# Predictions of a model fitted to DFT for known or invented materials

We ran ML-r2SCAN+rVV10 on the (110) surface of Ga2SiPo (I-42d) and found that its valence band maximum below the vacuum level is 4.72 eV. When the (30-32) surface of Ca3Al3SbSi2O14 (P321) is calculated with ML-r2SCAN meta-GGA, the valence band maximum below the vacuum level is 6.30 eV. When Cs$_3$NO$_3$(111) (I4cm) is calculated with ML-r2SCAN meta-GGA, the valence band maximum below the vacuum level is 1.95 eV. We ran ML-r2SCAN meta-GGA on NiS$_8$W$_4$(031) (P2$_1$/m) and found that its valence band maximum below the vacuum level is 5.08 eV. When ordered Mg$_{0.5}$Zn$_{0.5}$S(11$\bar{2}$0) (R3m) is calculated with ML-r2SCAN meta-GGA, the valence band maximum below the vacuum level is 6.44 eV. We ran ML-r2SCAN+rVV10 on Al$_2$F$_8$Sn(100) (C2/c) and found that its valence band maximum below the vacuum level is 7.19 eV. We ran ML-r2SCAN meta-GGA on As$_6$B$_4$HfO$_{24}$Zn(010) (Cm) and found that its valence band maximum below the vacuum level is 8.11 eV. We ran ML-r2SCAN+rVV10 on Hg$_2$MgSe$_3$(100) (Cmc2$_1$) and found that its valence band maximum below the vacuum level is 6.04 eV.